compound	symmetry	system	method	remark	result
Ta13B4Pt7C19	Pc	(010) surface	ML-DFT (r2SCAN)	-	surface energy 1.87 J/m²
Ca3(PO4)2	R-3m	-	ML-DFT (r2SCAN)	-	mean linear thermal expansion at 300 K 16.2 ppm/K
V$_4$Ga$_3$CuO$_{16}$	P2/m	(001)-oriented surface, from the bulk band edges	ML-r2SCAN+U	-	ionization energy 8.35 eV
bilayer GeAsSe	-	-	ML-r2SCAN+rVV10	this method failed a lab check	work of separation 0.272 J/m²
GeTaO$_4$	P2$_1$/m	neutral oxygen-site vacancy, O-rich	ML-DFT (r2SCAN)	-	formation energy 3.89 eV
ZrErPt4	F-43m	-	ML-DFT (PBEsol)	-	shear modulus 91 GPa
C$_8$H$_{14}$N$_2$O$_5$	Cc	-	ML-DFT (r2SCAN)	-	electronic permittivity by r2SCAN 2.47
WTaTlO$_6$	Ima2	(210)-oriented surface, from the bulk band edges	ML-hybrid DFT (HSE06)	-	ionization energy 8.11 eV
Al$_2$SiO$_5$	Pnma	aluminum-site vacancy, in the growth that favours it most	ML-r2SCAN with HSE06 band edges	further charges may be stable	formation energy with Fermi level in mid gap 3.53 eV
Ir$_5$Co	P2/m	(001)-oriented surface	ML-RPBE	-	adsorption energy of H by RPBE -0.30 eV
InHg$_2$CuS$_4$	Pmn2$_1$	nitrogen at the sulfur position	ML-hybrid DFT (HSE06)	further charges may be stable	transition level above valence band (0/-1) 0.17 eV
Pt (platinum)	-	dilute limit of Fe doping	ML-DFT (r2SCAN)	-	heat of solution from its element -1.36 eV
Bi$_2$SbTe$_2$S	P$\bar{3}$m1	neutral antimony-site vacancy, Sb-rich	ML-r2SCAN+rVV10	-	formation energy 1.14 eV
CeZn$_3$AsP$_6$Pd$_{22}$	P1	(1$\bar{1}$0)-oriented surface	ML-DFT (r2SCAN)	-	work function 4.61 eV
CuAl(001) (C2/m)/SrTiO$_3$(110) (Pm$\bar{3}$m), coincidence cell 3	-	-	ML-r2SCAN+rVV10	this method failed a lab check	work of separation 1.51 J/m²
ScPt(110) (Pm$\bar{3}$m)/TaP(101) (I4$_1$md), coincidence cell 4	-	-	ML-r2SCAN+rVV10	this method failed a lab check	work of separation 3.07 J/m²
Te(10$\bar{1}$0) (P3$_1$21) contacted by Ta$_2$Ni(101) (I4/mcm)	-	-	ML-r2SCAN+rVV10 with HSE06 band edges	this method failed a lab check	electron barrier 0.36 eV
NiO$_2$ (nickel(IV) oxide)	P$\bar{3}$m1	thulium at the nickel position	an ML model of the study of a defect (r2SCAN+rVV10, against HSE06's band edges, with one trapped carrier's self-interaction removed)	further charges may be stable	defect's formation energy in mid-gap, under the growth that favours it 3.82 eV
Au$_2$Pd$_3$La$_8$	Cmmm	-	ML-DFT (r2SCAN)	-	predicted band gap 0.00 eV
ZnAsP	Pna2$_1$	-	ML-r2SCANh	-	static dielectric constant 10.2
ZrO$_2$ (zirconium(IV) oxide)	P2$_1$/c	carbon at the oxygen position	ML-hybrid DFT (HSE06)	further charges may be stable	transition level above valence band (+1/0) 2.98 eV
amorphous Zn64B30Ga6 oxide	-	-	ML-DFT (r2SCAN)	a learned potential made the glass	static dielectric constant 9.8
amorphous Cu45Cr34B21	-	-	ML-DFT (r2SCAN)	a learned potential made the glass	formation energy 0.19 eV/atom
Y$_3$LaON$_3$	R3m	(0001)-oriented surface	ML-r2SCAN+rVV10	-	work function 3.45 eV
ThNaCsAs$_4$P	P4mm	-	ML-r2SCAN+rVV10	-	bulk modulus 32.0 GPa
PtZn/Ge(001) Schottky junction	-	-	ML-r2SCAN with HSE06 band edges	this method failed a lab check	electron barrier 0.59 eV
O3H9Br2N	P21/c	-	ML-r2SCAN+rVV10	-	hole mass 6.0 m_e
P63/mmc Mo2GaC(0001) on Pnma YCrO3(110)	-	-	ML-r2SCAN+rVV10	this method failed a lab check	work of separation 2.53 J/m²
Cd$_2$BaS$_2$	I4$_1$/amd	(001)-oriented surface	ML-r2SCAN+rVV10	-	surface energy 0.47 J/m²
Cu(110)/SnSe monolayer contact	-	-	ML-r2SCAN+rVV10 with HSE06 band edges	this method failed a lab check	electron barrier 0.56 eV
Rh$_2$ScYTe$_2$	I$\bar{4}$2d	rhodium-on-tellurium antisite defect	ML-r2SCAN+rVV10 with HSE06 band edges	further charges may be stable	transition level above valence band (0/-1) 0.22 eV
Tb6Ni2Ga	Immm	(001) surface	ML-DFT (PBEsol)	-	work function 3.01 eV